Rough figures, taken from calculations and perturbed at random

We ran approximate r2SCAN on ruthenium interstitial migration in Si (net charge 0, unpaired electrons: 2) (remark: By the program's test, r2SCAN's top is a crossing of two electronic states, and not a smooth saddle) and found that its 3D migration energy barrier E<sub>m</sub> is 1.33 eV.
When boron interstitial migration in GeO<sub>2</sub> (#152) (α-quartz, singly positive) is calculated with approximate HSE06, the 3D migration energy barrier E<sub>m</sub> is 3.15 eV.
When a pair made of an oxygen-site vacancy and tungsten at the hafnium position in hafnium zirconium oxide (HfZrO<sub>4</sub>) (#7) (an ordered alloy) is calculated with approximate HSE06, the (4+/3+) transition level above the valence band is 2.53 eV.
When Mo migration by the interstitial mechanism in Y3Al5O12 (Ia-3d) (garnet, charge +2, unpaired electrons: 2) is calculated with approximate r2SCAN, the 3D migration energy barrier E<sub>m</sub> is 1.38 eV.
We ran approximate HSE06 on a pair made of titanium at the magnesium position and scandium at the magnesium position in magnesium oxide (MgO) and found that its (3+/2+) triple donor level above the valence band is 2.92 eV.
When a pair made of phosphorus at the germanium position and carbon at the silicon position in zincblende SiGe (an ordered alloy) is calculated with approximate HSE06 (remark: C_Si–P_Ge(0) can rearrange into a lower defect; C_Si(0) can rearrange into a lower defect), the binding energy of the complex for neutral pair from neutral constituents (energy released on pairing) is -0.28 eV.
We ran approximate HSE06 on a pair made of silicon at the aluminum position and carbon at the aluminum position in α-Al<sub>2</sub>O<sub>3</sub> and found that its (0/−) acceptor level above the valence band is 5.27 eV.
We ran approximate HSE06 on a pair made of silicon at the zirconium position and scandium at the zirconium position in monoclinic ZrO<sub>2</sub> (remark: some electrons of Sc_Zr–Si_Zr(-2) may be the host's own; some electrons of Sc_Zr–Si_Zr(-3) may be the host's own) and found that its (2−/3−) triple acceptor level above the valence band is 5.36 eV.